Surrogate-model predictions

Formula  Functional  Remark  Ideal work of separation [J m⁻²]
Fd-3m Bi2Ir2O7(100) on Fm-3m Ag(110)  ML-predicted r2SCAN+rVV10  -  1.23
P42/mnm IrO2(100) on Fm-3m PrN(100)  ML-predicted r2SCAN+rVV10  this method failed a lab check: work of separation  2.46
Ta₂GaC(0001)/V₂Se₉(110)  ML-predicted r2SCAN+rVV10  this method failed a lab check: work of separation  3.2
Ce(111) bonded to W5Si3-structured W₅Si₃(101)  ML-predicted r2SCAN+rVV10  this method has passed no lab check, and failed one on pairs that react  3.39
ZrS₂(0001)/Mg₂Sn(110)  ML-predicted r2SCAN+rVV10  -  0.57
GaP(110)/SnTe(110)  ML-predicted r2SCAN+rVV10  -  0.45
HgIn(01-12)/Sr₂NI(10-14)  ML-predicted r2SCAN+rVV10  this method failed a lab check: work of separation  0.83
Ta₂GaC(0001)/SrN₂O₆(111)  ML-predicted r2SCAN+rVV10  this method failed a lab check: work of separation  4.69
Hf₂Si(211)/fcc Co(110)  ML-predicted r2SCAN+rVV10  -  3.91
ilmenite-type CaSnO₃(01-12)/ZnSe(110)  ML-predicted r2SCAN+rVV10  -  0.93
CuZn(110) bonded to In₂O₃(0001) (corundum type)  ML-predicted r2SCAN+rVV10  this method failed a lab check: a work of adhesion's change between two substrates  1.56
CuInS₂(101)/cubic PbTiO₃(110)  ML-predicted r2SCAN+rVV10  -  0.73
ScAl₃(111)/CaCO₃(0001)  ML-predicted r2SCAN+rVV10  this method failed a lab check: work of separation  0.75
ZnAl₂S₄(110)/HfGeO₄(001)  ML-predicted r2SCAN+rVV10  -  0.61
PdCoO₂(0001)/ScPd₃(111)  ML-predicted r2SCAN+rVV10  -  4.4
RbF(100)/CuPN₂(101)  ML-predicted r2SCAN+rVV10  -  0.69
W₅Si₃(101)/Sr₃BiN(110)  ML-predicted r2SCAN+rVV10  this method failed a lab check: work of separation  1.43
WSi₂(110)/Nb₅B₆(010)  ML-predicted r2SCAN+rVV10  -  4.7
V₆C₅(0001)/BaAl₂O₄(0001)  ML-predicted r2SCAN+rVV10  this method failed a lab check: work of separation  2
Pm-3n V3Si(100) on P4mm BaTiO3(100)  ML-predicted r2SCAN+rVV10  this method failed a lab check: work of separation  2.56
TiAl(001)/NiAl(110)  ML-predicted r2SCAN+rVV10  -  4.06
P4/nmm LaOBr(001) on I41/a AgTcO4(001)  ML-predicted r2SCAN+rVV10  -  0.35
RbErO₂(0001)/HgF₂(111)  ML-predicted r2SCAN+rVV10  -  0.9
LaTe(100)/NbP(001)  ML-predicted r2SCAN+rVV10  -  2.29